Throughout this document, values are a machine-learned model's estimates of what the named functional would produce, not calculations or measurements. Some random noise has been added.

Next is the Li interstitial at the interface that Ge(001) forms with PtGe2 (remark: an idealized interface), where ML-estimated r2SCAN puts the energy of segregation (dopant at the optimal interface site minus dopant in the semiconductor) at about -0.7 eV.
In the ML-estimated HSE06 description of a single Mg atom replacing Ge next to the C interstitial in SiGe, ordered as zinc blende (the real alloy is random), the neutral-pair binding energy is 2.6 eV.
Evaluating the cluster binding energy (isolated neutral vacancy and dopants minus the neutral cluster) for a vacant site bordered by one As and three B in substitutional positions in germanium with ML-estimated HSE06 gives about 1.9 eV.
Q: What is the ML-estimated r2SCAN dopant segregation energy (best interface site relative to the semiconductor interior, negative if the interface is preferred) for an extra Pd atom between lattice sites at the interface between V3Ir and Si(001) (remark: an idealized interface)? A: -2.25 eV.
Question: For an interface between Sc2Pt and Si(111) containing one S atom in an interstitial position (remark: an idealized interface), what is the interface segregation energy (lowest-energy interface site minus semiconductor bulk site) in ML-estimated r2SCAN? Answer: -3.5 eV.
